According to ML-r²SCAN+rVV10, Cs3Sn8Ge4Au9 (Amm2) has an imaginary relative permittivity (2nk) at 633 nm of 20.9.

According to ML-r²SCAN, ZrTaZnInRh4 (P3m1) has an imaginary relative permittivity (2nk) at 633 nm of 15.9.

According to ML-r²SCAN, the Zn-In-Mg compound Zn2InMg (Cmcm) has an imaginary relative permittivity (2nk) at 633 nm of 32.3.

According to ML-r²SCAN, the Pd-Ba compound Pd2Ba3 (P-3m1) has an imaginary relative permittivity (2nk) at 633 nm of 8.5.

According to ML-r²SCAN, the Rh-Cr-Ga compound Rh2CrGa (P4/mmm) has an imaginary relative permittivity (2nk) at 633 nm of 25.8.

According to ML-r²SCAN, the gallium cobalt antimonide Ga2Co9Sb (P4/mmm) has an imaginary relative permittivity (2nk) at 633 nm of 21.6.

According to ML-r²SCAN, the Pd-Al-Bi compound Pd9Al2Bi (P4/nmm) has an imaginary relative permittivity (2nk) at 633 nm of 31.4.

At the ML-r²SCAN level, NiCu2Al3 (Cmmm) shows an imaginary relative permittivity (2nk) at 633 nm of 32.4.

At the ML-r²SCAN level, the La-Ta-Sn compound La3TaSn12 (P4/mmm) shows an imaginary relative permittivity (2nk) at 633 nm of 25.1.

According to ML-r²SCAN+rVV10, Y6Ge2AcTe3 (C2/m) has an imaginary relative permittivity (2nk) at 633 nm of 10.7.

According to ML-r²SCAN, Ca2PtAl6Ge4 (R-3m) has an imaginary relative permittivity (2nk) at 633 nm of 13.9.

At the ML-r²SCAN level, full-Heusler Pd2YSn shows an imaginary relative permittivity (2nk) at 633 nm of 13.8.

According to ML-r²SCAN, Y4N3In (R-3m) has an imaginary relative permittivity (2nk) at 633 nm of 6.9.

According to ML-r²SCAN, the Y-Pd-Zn compound Y3PdZn3 (Imm2) has an imaginary relative permittivity (2nk) at 633 nm of 11.3.

According to ML-r²SCAN+rVV10, the calcium palladium antimonide Ca2PdSb3 (Pmm2) has an imaginary relative permittivity (2nk) at 633 nm of 16.6.

According to ML-r²SCAN, the tungsten gallium chromium selenide WGaCrSe6 (P-31c) has an imaginary relative permittivity (2nk) at 633 nm of 11.1.

According to ML-r²SCAN, the lanthanum strontium silicide La2Sr3Si (Pmm2) has an imaginary relative permittivity (2nk) at 633 nm of 13.5.

At the ML-r²SCAN level, Ho8Zr24Co3Rh (P-1) shows an imaginary relative permittivity (2nk) at 633 nm of 22.5.

At the ML-r²SCAN level, the Ru-Rh-Pd-Pt compound RuRhPdPt (I-4m2) shows an imaginary relative permittivity (2nk) at 633 nm of 33.9.

According to ML-r²SCAN, LaTiAu2As4 (P2/m) has an imaginary relative permittivity (2nk) at 633 nm of 19.5.

At the ML-r²SCAN level, Sr4La2Al12Zn3Ge9 (I-42m) shows an imaginary relative permittivity (2nk) at 633 nm of 23.3.

According to ML-r²SCAN, ordered La6MnSn1.5Ge4.5 (I4mm) has an imaginary relative permittivity (2nk) at 633 nm of 17.7.

At the ML-r²SCAN level, the scandium gallium telluride Sc6GaTe2 (I4/mmm) shows an imaginary relative permittivity (2nk) at 633 nm of 14.2.

At the ML-r²SCAN level, Hf10Nb6VFeCo8 (Pm) shows an imaginary relative permittivity (2nk) at 633 nm of 28.5.